Approximate values from a learned model for real and hypothetical materials (not calculations):

ML-r2SCAN run on ScMg2Cu2Ni (space group Pmc21) finished: interband contribution to ε_2 at 1.25 eV = 28.7
ML-r2SCAN run on Ba3HfZr2As6 (space group C2/m) finished: interband contribution to ε_2 at 1.25 eV = 17.9
ML-r2SCAN run on RuPt2Zn5 (space group I4/mmm) finished: interband contribution to ε_2 at 1.25 eV = 27.1
ML-r2SCAN run on BaCrGa2In (space group P4/mmm) finished: interband contribution to ε_2 at 1.25 eV = 18.1
ML-r2SCAN+rVV10 run on Sr8Ag2N (space group C2/m) finished: interband contribution to ε_2 at 1.25 eV = 13.5
ML-r2SCAN run on TaBe3Al16Fe3P9 (space group I4/mmm) finished: interband contribution to ε_2 at 1.25 eV = 13.8
ML-r2SCAN run on MgPt2Al4 (space group R-3m) finished: interband contribution to ε_2 at 1.25 eV = 21.9
ML-r2SCAN run on IrSc2 (space group P-3m1) finished: interband contribution to ε_2 at 1.25 eV = 20.7
ML-r2SCAN run on Ca3Pt2W9 (space group Immm) finished: interband contribution to ε_2 at 1.25 eV = 31.2
ML-r2SCAN run on Ba3Mn4Cu3Te2Se9 (space group P4/nmm) finished: interband contribution to ε_2 at 1.25 eV = 2.27
ML-r2SCAN run on BaIr2As2 (space group C2/m) finished: interband contribution to ε_2 at 1.25 eV = 14.8
ML-r2SCAN run on Y3Rh3Zn (space group Cmcm) finished: interband contribution to ε_2 at 1.25 eV = 27.8
ML-r2SCAN run on La6CoNiGa2 (space group I4/mmm) finished: interband contribution to ε_2 at 1.25 eV = 27.9
ML-r2SCAN run on CaMgAl2Ga2 (space group P-3m1) finished: interband contribution to ε_2 at 1.25 eV = 23.5
ML-r2SCAN run on AgBiS (space group P213) finished: interband contribution to ε_2 at 1.25 eV = 21.6
ML-r2SCAN run on MgZrSi4 (space group F-43m) finished: interband contribution to ε_2 at 1.25 eV = 29.8